Surrogate-model predictions

A defect pair of a Zr-on-Si substitution and an O-site vacancy in hafnium(IV) silicate (I41/amd, No. 141) was studied in ML-predicted HSE06, where its pair binding energy for Zr_Si^0 + V_O^- -> (Zr_Si–V_O)^- (energy cost of separating the pair) equals 1.32 eV. A defect pair of a Sn-on-Zn substitution and Co in an interstitial position in zinc monoselenide was studied in ML-estimated HSE06 (remark: shallow levels aren't counted), where its (3+/+) defect level above the top of the valence band equals 1.03 eV. Within ML-estimated HSE06, Fe on Hf's site next to Fe on Hf's site in HfZrO4 (Pc) (an ordered alloy) is found to have a pair binding energy for Fe_Hf^- + Fe_Hf^- -> (Fe_Hf–Fe_Hf)^2- (energy cost of separating the pair) of -0.01 eV. Zr migration by the interstitial mechanism in Si (Fd-3m) (diamond-cubic, charge +4) was studied in ML-estimated HSE06, where its migration barrier equals 1.68 eV. Within estimated HSE06, In on Ge's site next to Nb on Ge's site in diamond-cubic Ge (Fd-3m) is found to have a pair binding energy for neutral defects (energy cost of separating the pair) of 1.34 eV. A defect pair of a La-on-Si substitution and a Re-on-Si substitution in β-trisilicon tetranitride (P63/m, No. 176) was studied in ML-HSE06, where its pair binding energy for La_Si^- + Re_Si^+ -> (La_Si–Re_Si)^0 (energy cost of separating the pair) equals 0.94 eV. Within surrogate HSE06, a defect pair of a Be-on-Ga substitution and Na in an interstitial position in gallium monophosphide is found to have a pair binding energy for neutral defects (energy cost of separating the pair) of 2.73 eV. Within ML-HSE06, Sn on Ga's site next to interstitial F in β-Ga2O3 (C2/m) is found to have a pair binding energy for neutral defects (energy cost of separating the pair) of 3.43 eV. Within ML-predicted HSE06, a defect pair of interstitial Ga and Mn in an interstitial position in gallium mononitride is found to have a pair binding energy for neutral defects (energy cost of separating the pair) of 1.23 eV. A defect pair of a C-on-O substitution and a Sr-on-Zn substitution in zinc monoxide was studied in ML-HSE06 (remark: shallow levels aren't counted), where its (4+/2+) defect level above the top of the valence band equals 0.54 eV. Interstitial La diffusion in zinc telluride (charge state +3) was studied in ML-r²SCAN, where its migration barrier equals 1.24 eV. A defect pair of a Be-on-Cu substitution and an O-site vacancy in red copper oxide (Pn-3m, No. 224) was studied in ML-predicted HSE06, where its pair binding energy for E_F = E_v + E_g/2 (energy cost of separating the pair) equals 0.07 eV. A defect pair of a Li-on-W substitution and a Te-on-Se substitution in 2H-tungsten(IV) selenide (P63/mmc, No. 194) was studied in estimated HSE06, where its pair binding energy for Li_W^4- + Te_Se^0 -> (Li_W–Te_Se)^4- (energy cost of separating the pair) equals 0.13 eV. W on Ga's site next to interstitial Cr in zinc-blende GaSb (F-43m) was studied in ML-estimated HSE06, where its pair binding energy for W_Ga^0 + Cr_i^0 -> (W_Ga–Cr_i)^0 (energy cost of separating the pair) equals 0.65 eV. Interstitial I diffusion in strontium titanium trioxide (I4/mcm, No. 140) (tetragonal, charge state -1) was studied in ML-predicted HSE06, where its migration barrier equals 1.53 eV. Within estimated HSE06, a defect pair of a Sc-on-Zr substitution and Co in an interstitial position in zircon-type ZrSiO4 (remark: shallow levels aren't counted) is found to have a (+/0) defect level above the top of the valence band of 3.38 eV. A defect pair of a Na-on-Al substitution and a Ti-on-Al substitution in aluminium nitride was studied in ML-estimated HSE06, where its pair binding energy for Na_Al^2- + Ti_Al^0 -> (Na_Al–Ti_Al)^2- (energy cost of separating the pair) equals 0.22 eV. Within ML-estimated HSE06, a defect pair of a P-on-S substitution and N in an interstitial position in 2H-moly disulfide (P63/mmc, No. 194) is found to have a pair binding energy for E_F = E_v + E_g/2 (energy cost of separating the pair) of 1.21 eV. Within ML-HSE06, a defect pair of a Na-on-Hf substitution and a Sc-on-Hf substitution in baddeleyite-type hafnium(IV) oxide (remark: shallow levels aren't counted) is found to have a (-/2-) defect level above the top of the valence band of 1.25 eV. Within ML-predicted HSE06, a defect pair of a Ca-on-Al substitution and a Ga-on-O substitution in theta-aluminum(III) oxide is found to have a pair binding energy for Ca_Al^- + Ga_O^+ -> (Ca_Al–Ga_O)^0 (energy cost of separating the pair) of 1.22 eV. A defect pair of an In-on-C substitution and a Sb-on-C substitution in 3C-carborundum (F-43m, No. 216) was studied in ML-predicted HSE06 (remark: shallow levels aren't counted), where its (2+/+) defect level below the bottom of the conduction band equals 1.45 eV. Within ML-r²SCAN, diffusion of Zn-site Zr via Zn vacancies in zinc monosulfide (F-43m, No. 216) (zinc-blende, charge state 0) is found to have a migration barrier of 1.59 eV. S on C's site next to interstitial O in C (Fd-3m) was studied in ML-predicted HSE06, where its pair binding energy for n-type limit, E_F = E_c (energy cost of separating the pair) equals 2.86 eV. Within ML-predicted r²SCAN, diffusion of C-site S via C vacancies in tantalum(IV) carbide (Fm-3m, No. 225) (rock-salt) is found to have a migration barrier of 3.59 eV. A defect pair of a Mo-on-Ge substitution and a Sn-on-Ge substitution in rutile germanium(IV) oxide was studied in surrogate HSE06 (remark: shallow levels aren't counted), where its (+/0) defect level above the top of the valence band equals 3 eV. A defect pair of a Cl-on-O substitution and a Te-on-O substitution in rutile titanium(IV) oxide was studied in ML-HSE06, where its pair binding energy for Cl_O^+ + Te_O^4+ -> (Cl_O–Te_O)^5+ (energy cost of separating the pair) equals 0.17 eV. Within ML-r²SCAN, diffusion of Ti-site Te via Ti vacancies in titanium(III) nitride is found to have a migration barrier of 4.02 eV. Within estimated r²SCAN, interstitial vanadium diffusion in tungsten(IV) sulfide (P63/mmc, No. 194) (bulk 2H, charge state +2) is found to have a migration barrier of 1.33 eV. Re on Be's site next to interstitial Li in wurtzite BeO (P63mc) was studied in ML-estimated HSE06, where its pair binding energy for p-type limit, E_F = E_v (energy cost of separating the pair) equals -2.03 eV. Within surrogate HSE06, Na on Si's site next to interstitial K in alpha-quartz SiO2 (P3221) is found to have a pair binding energy for E_F = E_v + E_g/2 (energy cost of separating the pair) of 3.2 eV. Within ML-HSE06, a defect pair of a Sr-on-La substitution and Ni in an interstitial position in rhombohedral lanthanum aluminium oxide (remark: shallow levels aren't counted) is found to have a (0/-) defect level above the top of the valence band of 3.7 eV. Within ML-HSE06, Ca on In's site next to interstitial O in bixbyite In2O3 (Ia-3) is found to have a pair binding energy for Ca_In^0 + O_i^2+ -> (Ca_In–O_i)^2+ (energy cost of separating the pair) of 1.25 eV.